| Crystal | Theory | Interface energy [J/m²] |
|---|---|---|
| ZnO(0001)–ErAu2 interface | ML-r2SCAN meta-GGA | -2.2 |
| AlP(110)–PtSn4 interface | ML-r2SCAN meta-GGA | 0.9 |